Within ML-DFT-r2SCAN, Ti3Ga3Na4O12I (P-43n, No. 218) is found to have an ε∞ (r2SCAN) of 2.77.
Within ML-DFT-r2SCAN, Zn6Cu5Pt (Pcca, No. 54) is found to have a heat of formation of -0.19 eV/atom.
Pd3SeS2(112) surface (P42/mmc, No. 131) was studied in ML-r²SCAN+D4, where its work function φ equals 5.45 eV.
InWNb14(001) surface (P4/mmm, No. 123) was studied in ML-DFT-r2SCAN, where its work function φ equals 4.03 eV.